Compound, Theory, Remark, Predicted optical band gap (Tauc) [eV]
amorphous As₂₂Se₁₆S₆₂ (at.%), ML-r2SCAN with HSE06's shift, a learned potential made the glass; this method failed a lab check, 2.02
amorphous Si₀.₈₉B₀.₁₁O₀.₂₁₉N₁.₁₅₁, ML-r2SCAN with HSE06's shift, a learned potential made the glass; this method failed a lab check, 4.56